ML-r2SCAN predicts that melt-quenched amorphous SnO2-Nb2O5 (molar ratio 75.8:24.2) (remark: a learned potential made the glass) has an ε(0) of 16.8.

ML-r2SCAN predicts that amorphous Se68Ge18Te14 oxide (remark: a learned potential made the glass) has an ε(0) of 10.7.

ML-r2SCAN predicts that amorphous Ti67Nb24Ge9 oxide (remark: a learned potential made the glass) has an ε(0) of 25.8.

ML-r2SCAN predicts that amorphous Zr46Se35Pb19 oxide (remark: a learned potential made the glass) has an ε(0) of 15.5.

ML-r2SCAN gives melt-quenched amorphous Al2O3-GeO2 (molar ratio 60:40) (remark: a learned potential made the glass) an ε(0) of 8.9.

ML-r2SCAN gives amorphous Al64Si36 oxynitride with 58% N (remark: a learned potential made the glass) an ε(0) of 9.1.

ML-r2SCAN predicts that amorphous K87Zr13 oxide (remark: a learned potential made the glass) has an ε(0) of 10.8.

ML-r2SCAN gives amorphous Co48Ta45Hf7 oxide (remark: a learned potential made the glass) an ε(0) of 16.6.